These calculated values have been blurred a little, so none is exact.

For a substitutional N impurity at the O site paired with a substitutional N impurity at the O site (NO–NO) in α-Al2O3, the approximate DFT-r2SCAN energy of the lowest-lying structure found with net charge -2 and pair distance 4.34 Å, referenced to the closest pair is about -0.05 eV.
Based on approximate DFT-r2SCAN, the energy of the lowest-lying structure found with net charge -2 and pair distance 4.04 Å, referenced to the closest pair for N on O's site next to Y on Hf's site in HfZrO4 (Pc, an ordered alloy) is estimated at about 0.07 eV.
With approximate DFT-r2SCAN, the energy of the lowest-lying structure found with net charge -2 and pair distance 4.56 Å, referenced to the closest pair for a substitutional Y impurity at the Zr site paired with a substitutional La impurity at the Zr site (YZr–LaZr) in monoclinic ZrO2 (No. 14) is about 0.0 eV.
For a system consisting of a substitutional Se impurity at the As site paired with a substitutional B impurity at the Ga site (SeAs–BGa) in GaAs, the approximate DFT-r2SCAN energy of the lowest-lying structure found with net charge +1 and pair distance 4.7 Å, referenced to the closest pair is -0.19 eV.
What does approximate DFT-r2SCAN give for the energy of the lowest-lying structure found with net charge 0 and pair distance 4.52 Å, referenced to the closest pair of a substitutional S impurity at the P site paired with a substitutional Mg impurity at the Ga site (SP–MgGa) in GaP? 0.5 eV.
The predicted energy of the lowest-lying structure found with net charge +3 and pair distance 5.13 Å, referenced to the closest pair for a substitutional Mo impurity at the In site paired with a substitutional Ga impurity at the In site (MoIn–GaIn) in bixbyite In2O3, using approximate DFT-r2SCAN, is 0.27 eV.
The approximate DFT-r2SCAN number for the energy of the lowest-lying structure found with net charge 0 and pair distance 4.52 Å, referenced to the closest pair of Al on Ti's site next to F on O's site in rutile TiO2 (P42/mnm) (remark: sensitive to the host's soft mode) is about -0.2 eV.
With approximate DFT-r2SCAN, the energy of the lowest-lying structure found with net charge -1 and pair distance 4.83 Å, referenced to the closest pair for a substitutional F impurity at the O site paired with a substitutional C impurity at the O site (FO–CO) in o-HfO2 (No. 29) is 0.53 eV.
For the energy of the lowest-lying structure found with net charge +3 and pair distance 4.67 Å, referenced to the closest pair of a vacant O site paired with a substitutional Nb impurity at the Sn site (VO–NbSn) in tetragonal rutile SnO2, approximate DFT-r2SCAN yields about -0.21 eV.
The approximate DFT-r2SCAN value of the energy of the lowest-lying structure found with net charge +2 and pair distance 4.3 Å, referenced to the closest pair for a substitutional N impurity at the O site paired with a substitutional Mo impurity at the In site (NO–MoIn) in bixbyite In2O3 is about 1.64 eV.
